Rough figures, taken from calculations and perturbed at random

Within approximate DFT-HSE06, the (N_O + Si_In) complex in bixbyite indium oxide (Ia-3) (remark: N_O–Si_In(+5) has rearranged away from the named sites; N_O–Si_In(+5) may not be converged; the host may rearrange around N_O–Si_In(+5)) is found to have a binding energy of the complex for (N_O–Si_In)^5+ from N_O^4+ + Si_In^+ (energy released on pairing) of 0.27 eV.
Within approximate DFT-HSE06, the (B_Mg + Sc_Mg) complex in magnesium oxide (MgO) is found to have a binding energy of the complex for (B_Mg–Sc_Mg)^- from B_Mg^- + Sc_Mg^0 (energy released on pairing) of 0.98 eV.
Within approximate DFT-HSE06, the (C_Ga + C_N) complex in gallium nitride (GaN) is found to have a binding energy of the complex for (C_Ga–C_N)^+ from C_Ga^+ + C_N^0 (energy released on pairing) of 2.01 eV.
The (Sn_Si + O_i) complex in α-quartz silica (P3221) was studied in approximate DFT-HSE06 (remark: the host may rearrange around Sn_Si–O_i(-1)), where its binding energy of the complex for (Sn_Si–O_i)^- from Sn_Si^0 + O_i^- (energy released on pairing) equals 1.09 eV.
Within approximate DFT-HSE06, Al on Zn's site next to Mg on Zn's site in InGaZnO4 (P2/m) (an ordered alloy) is found to have a binding energy of the complex for neutral defects (energy released on pairing) of -0.1 eV.
Within approximate DFT-HSE06, the (Al_Sc + Mg_Sc) complex in cubic scandium oxide (Ia-3) is found to have a binding energy of the complex for (Al_Sc–Mg_Sc)^0 from Al_Sc^0 + Mg_Sc^0 (energy released on pairing) of 0.66 eV.
The (Al_Zn + V_Zn) complex in zinc selenide (ZnSe) was studied in approximate DFT-HSE06, where its binding energy of the complex for EF at the CBM (energy released on pairing) equals 1.04 eV.
Sc on Hf's site next to Ta on Hf's site in HfO2 (Pca21) was studied in approximate DFT-HSE06, where its binding energy of the complex for (Sc_Hf–Ta_Hf)^0 from Sc_Hf^- + Ta_Hf^+ (energy released on pairing) equals 0.19 eV.
Within approximate DFT-HSE06, the (B_Si + In_Si) complex in silicon (Si) is found to have a binding energy of the complex for EF at the CBM (energy released on pairing) of -0.12 eV.
Within approximate DFT-HSE06, the (C_i + O_i) complex in 4H-silicon carbide is found to have a binding energy of the complex for EF at midgap (energy released on pairing) of 2.81 eV.
Sn on Ga's site next to Sn on Ga's site in β-Ga2O3 (C2/m) was studied in approximate DFT-HSE06, where its binding energy of the complex for EF at the CBM (energy released on pairing) equals -0.47 eV.
Al on Si's site next to Hf on Si's site in β-Si3N4 (P63/m) was studied in approximate DFT-HSE06 (remark: some electrons of Al_Si–Hf_Si(-3) may be the host's own; some electrons of Hf_Si(-2) may be the host's own), where its binding energy of the complex for (Al_Si–Hf_Si)^3- from Al_Si^- + Hf_Si^2- (energy released on pairing) equals -0.51 eV.